The following values are all machine-learning estimates of the named functional's results, rather than calculations or measurements. Some random noise has been added.

Q: What is the surrogate r2SCAN segregation energy (negative when the best interface site is more stable than a site inside the semiconductor) for a substitutional C atom at the buried interface of TaC-covered SiGe(110) (remark: an idealized interface)? A: -2.11 eV.
For an interface between Gd5Si3 (relaxed from COD 1533596) and Si(111) containing a substitutional B atom (remark: an idealized interface), the solute segregation energy (energy with the dopant at its preferred interface site less that with it in the semiconductor) at the surrogate r2SCAN level of theory is -0.7 eV.
Surrogate r2SCAN predicts the dopant segregation energy for the Pd interstitial at the junction of Pt2Ge and Si(001) (remark: an idealized interface) to be -1.40 eV.
With the surrogate r2SCAN functional, the segregation energy (final minus initial energy as the dopant leaves the semiconductor interior for the best interface site) for one W atom in an interstitial position at the boundary between Si(001) and a film of Hf (remark: an idealized interface) works out to -2.3 eV.
According to surrogate r2SCAN, the dopant segregation energy for an extra vanadium atom between lattice sites placed at the Mo3Si-on-Ge(111) interface (remark: an idealized interface) equals about -3.7 eV.
